Estimated by a model fitted to DFT

When O_i migration in 4H-silicon carbide in P63mc (charge state +2) is calculated with ML-r²SCAN, the migration barrier is 3.03 eV. When I on O's site next to Sr on Hf's site in monoclinic HfO2 in P21/c is calculated with surrogate HSE06, the E_bind (isolated defects minus complex) for neutral defects is 5.46 eV.